Machine-learning estimates for known or invented materials (not simulated directly):

[ML-r²SCAN] rhombohedral CaMg16Zr3Zn12 (R-3m, No. 166): interband ε2 (1.25 eV) = 38.5
[ML-r²SCAN] Ca5Ag (Cm): interband ε2 (1.25 eV) = 13.4
[ML-r²SCAN] rhombohedral TaTiCu2Ni2Ru2 (R3m, No. 160): interband ε2 (1.25 eV) = 36.7
[ML-r²SCAN] cubic Dy7S8 (Fm-3m, No. 225): interband ε2 (1.25 eV) = 2.19
[ML-r²SCAN] BaIr2Zn2B (P4/mmm): interband ε2 (1.25 eV) = 14.2
[ML-r²SCAN+rVV10] rhombohedral Ce4Te3 (R-3m, No. 166): interband ε2 (1.25 eV) = 19.0
[ML-r²SCAN] tetragonal CaHf3Ti2Fe3Ru4 (I4/mmm, No. 139): interband ε2 (1.25 eV) = 27.5
[ML-r²SCAN] hexagonal SrZnGe (P6_3/mmc, No. 194): interband ε2 (1.25 eV) = 10.9